Machine-learning estimates, not calculations

rock-salt MgO, F substituting for O paired with a single K atom replacing Mg at nearest-neighbour distance
functional: estimated HSE06
remark: shallow levels aren't counted
CBM-referenced depth of ε(+1/0): 6.15 eV

α-quartz SiO2 (P3221), Hf on Si's site next to Li on Si's site
functional: estimated HSE06
remark: shallow levels aren't counted
transition level below conduction band (+1/0): 6.21 eV

Hf0.5Zr0.5O2 in hafnia's polar orthorhombic form, with Hf and Zr in alternate (001) planes, Mg on Zr's site next to W on Hf's site
functional: surrogate HSE06
remark: shallow levels aren't counted
transition level below conduction band (+2/0): 4.76 eV

bulk 2H-WSe2, substitutional C on the W site adjacent to N at an interstitial site
functional: ML-predicted HSE06
remark: shallow levels aren't counted
E_C − ε(+1/0): 1.28 eV

3C-SiC (F-43m), Be on Si's site next to Sb on C's site
functional: ML-predicted HSE06
remark: shallow levels aren't counted
charge transition level (+1/0) below the conduction band minimum: 1.7 eV

β-Si3N4, one Ge atom in place of a host Si atom and one C atom in an interstitial position side by side
functional: estimated HSE06
remark: shallow levels aren't counted
CBM-referenced depth of ε(+1/0): 3.73 eV

A-La2O3, Ba on La's site next to interstitial H
functional: ML-estimated HSE06
remark: shallow levels aren't counted
0/-2 level below the conduction band minimum: 1.84 eV

fluorite CaF2, nearest-neighbour pair of a single Cr interstitial and K at an interstitial site
functional: ML-HSE06
remark: shallow levels aren't counted
transition level below conduction band (+4/+3): 7.68 eV

corundum (Al2O3), Fe at a site normally held by Al next to Ge on the Al sublattice
functional: estimated HSE06
remark: shallow levels aren't counted
transition level below conduction band (0/-2): 2.09 eV

zinc-blende GaAs, F on As's site next to Te on As's site
functional: ML-estimated HSE06
remark: shallow levels aren't counted
depth of the +3/+1 level below the CBM: 1.06 eV

wurtzite ZnO, Nb on Zn's site next to interstitial H
functional: estimated HSE06
remark: shallow levels aren't counted
+2/0 level below the conduction band minimum: 0.05 eV

bixbyite In2O3 (Ia-3), Lu_In-O_In complex
functional: ML-estimated HSE06
remark: shallow levels aren't counted
ε(+1/0) measured down from the conduction band edge: 0.57 eV

zinc-blende GaP, F substituting for P paired with a vacant P site at nearest-neighbour distance
functional: ML-estimated HSE06
remark: shallow levels aren't counted
distance of the +2/+1 level below the conduction band: 1.81 eV

β-Ga2O3, H at an interstitial site next to one Mo atom in place of a host Ga atom
functional: estimated HSE06
remark: shallow levels aren't counted
transition level below conduction band (+2/+1): 1.46 eV

monoclinic ZrO2 (P21/c), nearest-neighbor pair of a Fe atom occupying a Zr site and As replacing an O atom
functional: ML-HSE06
remark: shallow levels aren't counted
depth of the +6/+5 level below the CBM: 4.39 eV

germanium, interstitial Cr next to interstitial Ge
functional: ML-predicted HSE06
remark: shallow levels aren't counted
ε(+1/0) measured down from the conduction band edge: 0.25 eV

zircon, ZrSiO4, complex of Mo at a site normally held by Si and the As-on-O substitution at nearest-neighbour separation
functional: ML-HSE06
remark: shallow levels aren't counted
charge transition level (0/-1) below the conduction band minimum: 2.02 eV

hafnon, HfSiO4, Ni_Si substitution paired with silicon in place of one hafnium atom
functional: surrogate HSE06
remark: shallow levels aren't counted
depth of the -3/-4 level below the CBM: 1.12 eV

sinoite (Si2N2O), 1NN complex of the F_O substitutional defect with the Cl_O substitutional defect
functional: surrogate HSE06
remark: shallow levels aren't counted
0/-2 transition level relative to the CBM (downward): 1.58 eV

HfO2 (Pca21), Te_O-Co_i pair
functional: ML-predicted HSE06
remark: shallow levels aren't counted
charge transition level (0/-1) below the conduction band minimum: 1.21 eV

B3 AlAs, Zn_Al substitution paired with substitutional zinc on the aluminum sublattice
functional: estimated HSE06
remark: shallow levels aren't counted
charge transition level (-1/-2) below the conduction band minimum: 1.8 eV

rhombohedral LaAlO3, P_Al substitution beside substitutional niobium on the aluminum sublattice
functional: surrogate HSE06
remark: shallow levels aren't counted
E_C − ε(+2/+1): 1.09 eV

quartz-type GeO2, nearest-neighbor pair of substitutional Hf on the Ge sublattice and a Be_Ge substitution
functional: ML-estimated HSE06
remark: shallow levels aren't counted
depth of the 0/-1 level below the CBM: 2.88 eV

cubic BN, O_N substitutional defect paired with one Lu atom in place of a host B atom at nearest-neighbour distance
functional: ML-estimated HSE06
remark: shallow levels aren't counted
depth of the 0/-1 level below the CBM: 0.94 eV

cubic Y2O3 (Ia-3), nearest-neighbour configuration of interstitial Mn and substitutional Cl on the O site
functional: surrogate HSE06
remark: shallow levels aren't counted
CBM-referenced depth of ε(-1/-2): 0.15 eV

diamond, complex of fluorine on the carbon site and the carbon vacancy
functional: estimated HSE06
remark: shallow levels aren't counted
+2/+1 transition level relative to the CBM (downward): 4.55 eV

alpha-BeO, 1NN complex of Ga substituting for O with As substituting for O
functional: ML-estimated HSE06
remark: shallow levels aren't counted
transition level below conduction band (+1/0): 6.04 eV

diamond cubic Si (Fd-3m), vanadium in an interstitial position complexed with a substitutional S atom
functional: ML-estimated HSE06
remark: shallow levels aren't counted
transition level ε(+/2+) measured down from the CBM: 1.1 eV

wurtzite AlN (P63mc), Ga on Al's site next to K on Al's site
functional: estimated HSE06
remark: shallow levels aren't counted
distance of the +2/+1 level below the conduction band: 5.32 eV